Surrogate-model predictions

- c-In2O3, Mg_In-O_i pair: estimated HSE06 (remark: shallow levels aren't counted) ε(+2/+1) measured down from the conduction band edge 2.37 eV